Predictions of a model fitted to DFT (not first-principles results):

Q: What does ML-r2SCAN+rVV10 give for the (102) facet of LiBS2 (lithium metathioborate) (I-42d, No. 122)?
A: The surface energy σ is 0.6 J/m^2.

Task: estimate the ML-r²SCAN result for the (10-14) facet of Al2 Hf1 N3 (R-3m, No. 166).
Answer: surface energy σ 1.3 J/m^2

Q: What does ML-r²SCAN give for the (010) surface of Li4Zn3CdSb4 (Cc)?
A: The surface energy σ is 0.5 J/m^2.

Q: What does ML-r2SCAN+rVV10 give for the (0001) facet of Mn1 Se12 W5 (P-62m, No. 189)?
A: The surface energy σ is 0.2 J/m^2.

Q: What does ML-r²SCAN give for the (101) facet of In4 La1 (I4/mmm, No. 139)?
A: The surface energy σ is 0.6 J/m^2.

Q: What does ML-RPBE give for the (011) facet of Au11 Sr3 (Immm, No. 71)?
A: The surface energy σ is 0.5 J/m^2.

Task: estimate the ML-r²SCAN result for the (0001) facet of B3 Mg1 P3 Se1 (P-1, No. 2).
Answer: surface energy σ 0.6 J/m^2

Q: What does ML-r²SCAN give for the (301) facet of Mn1 Zr8 (I4/mmm, No. 139)?
A: The surface energy σ is 1.6 J/m^2.

Task: estimate the ML-r²SCAN result for the (201) facet of Ba1 Ge7 Sr2 (P42/mmc, No. 131).
Answer: surface energy σ 0.5 J/m^2

Task: estimate the ML-r2SCAN+rVV10 result for the (101) facet of Mg1 Pb1 Se2 (Pmn21, No. 31).
Answer: surface energy σ 0.4 J/m^2

Task: estimate the ML-r²SCAN result for the (010) surface of K2AcZnAsO2 (Cm).
Answer: surface energy σ 0.6 J/m^2

Task: estimate the ML-r²SCAN result for the (114) surface of ScGdAl4 (P-4m2).
Answer: surface energy σ 1.4 J/m^2